# Properties predicted by machine learning for possibly hypothetical materials (not first-principles results)

β-AlGaO3/β-Al0.5In0.25Ga1.25O3 on β-Al0.25Ga1.75O3(001) was studied in an ML model of a dielectric-dependent hybrid with spin–orbit coupling (remark: this method failed a lab check), where its conduction band offset of β-Al0.5In0.25Ga1.25O3 with respect to β-AlGaO3 equals -0.7 eV.

Within an ML model of a dielectric-dependent hybrid with spin–orbit coupling, the β-Ga2O3/β-(AlxIn1−x)2O3 (x = 0.75) heterojunction on β-Al0.5Ga1.5O3(−201) (remark: this method failed a lab check) is found to have a conduction band offset of β-Al1.5In0.5O3 with respect to β-Ga2O3 of 1.0 eV.

Within an ML model of a dielectric-dependent hybrid with spin–orbit coupling, the β-Al0.5In0.25Ga1.25O3/β-AlGaO3 heterojunction on β-Sc0.5In0.25Ga1.25O3(010) (remark: this method failed a lab check) is found to have a conduction band offset of β-AlGaO3 with respect to β-Al0.5In0.25Ga1.25O3 of 0.8 eV.

Within an ML model of a dielectric-dependent hybrid with spin–orbit coupling, the LaxBi1−xScO3 (x = 0.5)/PbSnxTi1−xO3 (x = 0.75) heterojunction on Sr0.5Pb0.5TiO3(001) (remark: this method failed a lab check) is found to have a conduction band offset of PbSn0.75Ti0.25O3 with respect to La0.5Bi0.5ScO3 of -0.6 eV.

the PbHfxSn1−xO3 (x = 0.25)/YInO3 heterojunction on PbZr0.25Sn0.75O3(001) was studied in an ML model of a dielectric-dependent hybrid with spin–orbit coupling (remark: this method failed a lab check), where its conduction band offset of YInO3 with respect to PbHf0.25Sn0.75O3 equals 0.5 eV.

Ca0.5Pb0.5TiO3/K0.5Ag0.5Ta0.25Sb0.75O3 on PbSnO3(001) was studied in an ML model of a dielectric-dependent hybrid with spin–orbit coupling (remark: this method failed a lab check), where its conduction band offset of K0.5Ag0.5Ta0.25Sb0.75O3 with respect to Ca0.5Pb0.5TiO3 equals -1.0 eV.

Within an ML model of a dielectric-dependent hybrid with spin–orbit coupling, the BaxPb1−xTiO3 (x = 0.5)/Ba0.5Ca0.5Zr0.25Hf0.75O3 heterojunction on PrScO3(001) (remark: this method failed a lab check) is found to have a conduction band offset of Ba0.5Ca0.5Zr0.25Hf0.75O3 with respect to Ba0.5Pb0.5TiO3 of 2.0 eV.

Within an ML model of a dielectric-dependent hybrid with spin–orbit coupling, the SrxPb1−xTiO3 (x = 0.5)/CaHfxTi1−xO3 (x = 0.25) heterojunction on CaTiO3(001) (remark: this method failed a lab check) is found to have a conduction band offset of CaHf0.25Ti0.75O3 with respect to Sr0.5Pb0.5TiO3 of 0.3 eV.

the SrHfO3/BaTiO3 heterojunction on PrScO3(001) was studied in an ML model of a dielectric-dependent hybrid with spin–orbit coupling (remark: this method failed a lab check), where its conduction band offset of BaTiO3 with respect to SrHfO3 equals -2.4 eV.

the YInO3/Ba0.5Pb0.5Zr0.75Ge0.25O3 heterojunction on KTa0.5Nb0.5O3(001) was studied in an ML model of a dielectric-dependent hybrid with spin–orbit coupling (remark: this method failed a lab check), where its conduction band offset of Ba0.5Pb0.5Zr0.75Ge0.25O3 with respect to YInO3 equals -0.2 eV.

PbZr0.5Ti0.5O3/SrSnO3 on LaScO3(001) was studied in an ML model of a dielectric-dependent hybrid with spin–orbit coupling (remark: this method failed a lab check), where its conduction band offset of SrSnO3 with respect to PbZr0.5Ti0.5O3 equals -0.4 eV.

the β-AlxIn1−xGaO3 (x = 0.5)/β-(AlxIn1−x)2O3 (x = 0.75) heterojunction on β-Al1.5In0.25Ga0.25O3(−201) was studied in an ML model of a dielectric-dependent hybrid with spin–orbit coupling (remark: this method failed a lab check), where its conduction band offset of β-Al1.5In0.5O3 with respect to β-Al0.5In0.5GaO3 equals 0.9 eV.